{"formula": "Li6LaAs3", "sg": "Pnma", "xc": "ML-HSE06 hybrid DFT", "high-frequency dielectric constant ε∞": 9}
{"formula": "Ra2WO3F4", "sg": "Cc", "xc": "ML-r2SCAN meta-GGA", "r2SCAN electronic dielectric constant": 3.0}
{"formula": "BiGaTeO₆", "sg": "R3m", "xc": "ML-r2SCAN and HSE06", "high-frequency dielectric constant ε∞": 4.4}
{"formula": "Mg₃WO₆", "sg": "Ia3̄", "xc": "ML-r2SCAN meta-GGA", "r2SCAN electronic dielectric constant": 3.9}